A fitted model's guesses for possibly hypothetical materials (not simulated directly):

## amorphous Sb0.28Se0.55S0.17
ML-r2SCAN+rVV10 results
remark: a learned potential made the glass
ΔE_form: -0.1 eV/atom

## VPd2 on Cd2SeTe(001)
ML-r2SCAN results
interfacial energy per unit area (γ_int): 0.6 J m⁻²

## rhombohedral TlGaBi2S6 (R-3, No. 148)
ML-HSE06 results
predicted VBM–CBM gap: 1.3 eV

## orthorhombic K2CuCl3 (Pnma, No. 62)
ML-r2SCAN results
bulk modulus B_0: 23 GPa

## rhombohedral Mg3MnO4 (R-3m, No. 166)
ML-r2SCAN results
predicted VBM–CBM gap: 2.6 eV

## rhombohedral Rb2HCl (R-3m, No. 166)
ML-r2SCAN+rVV10 results
m_h*: 10 mₑ

## triclinic C17H23NO4 (P1, No. 1)
ML-HSE06 results
predicted VBM–CBM gap: 4.8 eV

## Hf2Cu/diamond (111) metal-semiconductor junction
ML-r2SCAN with HSE06 band edges results
remark: this method failed a lab check
barrier height Φ_Bn: 4.1 eV

## LiNiAcF6 (P312)
ML-r2SCAN+U results
m_e*: 26 mₑ

## rhombohedral RbAlSeS (R3m, No. 160)
ML-r2SCAN results
ion-clamped dielectric constant: 4.0

## (010)-oriented orthorhombic GdZn3 surface (Cmcm, No. 63)
ML-r2SCAN results
WF: 3.5 eV

## film of Ti (0001) on RbNdSe2 (10-11)
ML-r2SCAN+rVV10 with HSE06 band edges results
remark: this method failed a lab check; 4f levels left out
barrier height Φ_Bn: 0.3 eV